A fitted model's guesses for materials that may not exist (not first-principles results)

[ML-hybrid DFT (HSE06)] Y5Nb3O15 (Pnc2), (010) surface, from the bulk band edges: ionization energy = 7.7 eV
[ML-hybrid DFT (HSE06)] BaZrH2Cl8 (10-1) surface (P-1), from the bulk band edges: ionization energy = 8.4 eV
[ML-hybrid DFT (HSE06)] LiCl (311) surface (Fm-3m), from the bulk band edges: ionization energy = 8.2 eV
[ML-hybrid DFT (HSE06)] LiAlTe2 (01-13) surface (P-3m1), from the bulk band edges: ionization energy = 5.4 eV
[ML-hybrid DFT (HSE06)] ordered Mg0.5Hg0.5BeSe2 (102) surface (I-42m), from the bulk band edges: ionization energy = 6.3 eV
[ML-r²SCAN+U] PrCoO3 (011) surface (Cmcm), from the bulk band edges (remark: 4f levels left out): ionization energy = 6.0 eV
[ML-hybrid DFT (HSE06)] Zr8TeSe3O12 (100) surface (C2/c), from the bulk band edges: ionization energy = 6.0 eV
[ML-DFT (r2SCAN)] Li6TlNbO6 (R-3m), (11-20) surface, from the bulk band edges: ionization energy = 4.7 eV
[ML-DFT (r2SCAN)] InPdO3 (100) surface (Pna21), from the bulk band edges: ionization energy = 5.8 eV
[ML-DFT (r2SCAN)] RbAs4O6(N3) (P6/mmm), (10-10) slab, from the bulk band edges: ionization energy = 5.0 eV
[ML-DFT (r2SCAN)] Cu2SiSe4 (001) surface (Pbca), from the bulk band edges: ionization energy = 5.5 eV
[ML-hybrid DFT (HSE06)] ordered CdGeAs0.5P1.5 (11-1) surface (C2), from the bulk band edges: ionization energy = 5.4 eV
[ML-r²SCAN+rVV10] EuTa7O19 (0001) surface (P-6c2), from the bulk band edges: ionization energy = 8.4 eV
[ML-hybrid DFT (HSE06)] SrTi4(AsO4)6 (10-14) surface (R-3), from the bulk band edges: ionization energy = 8.9 eV
[ML-r²SCAN+rVV10] BaSr5S6 (201) surface (C2/m), from the bulk band edges: ionization energy = 4.8 eV
[ML-hybrid DFT (HSE06)] C3(BO3)2 (001) surface (Pnnm), from the bulk band edges: ionization energy = 8.1 eV
[ML-hybrid DFT (HSE06)] ordered In1.5Ga0.5O3 (10-11) surface (R-3), from the bulk band edges: ionization energy = 7.6 eV
[ML-r²SCAN+rVV10] Li2ThP2 (101) surface (P-1), from the bulk band edges: ionization energy = 4.1 eV
[ML-r²SCAN+U] Rb2Cu(SO4)2·6H2O (P21/c), (10-2) surface, from the bulk band edges: ionization energy = 5.8 eV
[ML-DFT (r2SCAN)] BiTiSbO6 (P-31c), (0001) surface, from the bulk band edges: ionization energy = 5.2 eV
[ML-r²SCAN+rVV10] Si6H6CuN8O4 (10-2) surface (P21/c), from the bulk band edges: ionization energy = 5.6 eV
[ML-hybrid DFT (HSE06)] ordered MgAl1.5Ga1.5SnAs5 (110) surface (I-42d), from the bulk band edges: ionization energy = 5.4 eV
[ML-hybrid DFT (HSE06)] TlGaVF6 (0001) surface (P312), from the bulk band edges: ionization energy = 4.5 eV
[ML-DFT (r2SCAN)] Ba3Sr6Np3Co8O30 (C2/c), (010) surface, from the bulk band edges: ionization energy = 4.7 eV
[ML-DFT (r2SCAN)] BaC2S4 (100) surface (P-1), from the bulk band edges: ionization energy = 5.6 eV
[ML-hybrid DFT (HSE06)] LiB6C (010) surface (Amm2), from the bulk band edges: ionization energy = 5.5 eV
[ML-hybrid DFT (HSE06)] TiV2O7 (001) surface (P21/c), from the bulk band edges: ionization energy = 9.6 eV
[ML-DFT (r2SCAN)] PbPu3O7 (100) surface (P21/m), from the bulk band edges: ionization energy = 4.4 eV
[ML-DFT (r2SCAN)] BaZnMo2O8 (114) surface (I-4m2), from the bulk band edges: ionization energy = 7.7 eV
[ML-r²SCAN+rVV10] Nd2OS2 (Pnma), (001) surface, from the bulk band edges (remark: 4f levels left out): ionization energy = 6.2 eV
[ML-r²SCAN+rVV10] LiBe2AlSe4 (102) surface (I-4), from the bulk band edges: ionization energy = 6.3 eV
[ML-hybrid DFT (HSE06)] La2Ti2SiO9 (11-2) surface (C2/m), from the bulk band edges: ionization energy = 7.5 eV